{"compound": "a-Al–Si–Zr–O–N (35.3 at.% Al, 6.5 at.% Si, 1.7 at.% Zr, 30.5 at.% O and 26 at.% N)", "method": "ML-r2SCAN", "remark": "a learned potential made the glass", "ε(0)": 10}
{"compound": "a-Si–B–Al–O–N (21.2 at.% Si, 11.2 at.% B, 7.6 at.% Al, 38.4 at.% O and 21.6 at.% N)", "method": "ML-r2SCAN", "remark": "a learned potential made the glass", "ε(0)": 5.7}
{"compound": "a-Zr23.6La11.6O64.7", "method": "ML-r2SCAN", "remark": "a learned potential made the glass", "ε(0)": 24}
{"compound": "a-Sn14.5In12Si8.8O64.7", "method": "ML-r2SCAN", "remark": "a learned potential made the glass", "ε(0)": 12}
{"compound": "amorphous Si60Ba20Al11La9 oxynitride with 15% N", "method": "ML-r2SCAN", "remark": "a learned potential made the glass", "ε(0)": 9}
{"compound": "a-Si–Ca–O–N (30.6 at.% Si, 11.3 at.% Ca, 29 at.% O and 29 at.% N)", "method": "ML-r2SCAN", "remark": "a learned potential made the glass", "ε(0)": 9}
{"compound": "a-Zr18.9Sr15.1Ta3.8O62.3", "method": "ML-r2SCAN", "remark": "a learned potential made the glass", "ε(0)": 18}
{"compound": "amorphous Al45Zn34W21 oxide", "method": "ML-r2SCAN", "remark": "a learned potential made the glass", "ε(0)": 10}
{"compound": "amorphous As46Ga40Se14", "method": "ML-r2SCAN", "remark": "a learned potential made the glass", "ε(0)": 16}
{"compound": "a-Al–La–O–N (36.7 at.% Al, 8.1 at.% La, 31.5 at.% O and 23.8 at.% N)", "method": "ML-r2SCAN", "remark": "a learned potential made the glass", "ε(0)": 13}
{"compound": "a-TiTe (atomic ratio Ti:Te = 55:45)", "method": "ML-r2SCAN", "remark": "a learned potential made the glass", "ε(0)": 19}
{"compound": "a-Si–B–O–N (28.8 at.% Si, 10.7 at.% B, 34.5 at.% O and 26 at.% N)", "method": "ML-r2SCAN", "remark": "a learned potential made the glass", "ε(0)": 5.2}